Neural-network predictions for materials that may not exist (not simulated directly)

compound	space group	theory	surface energy per unit area [J m-2]
monoclinic Ni3O(001) surface	C2/m, #12	ML-PBEsol	0.9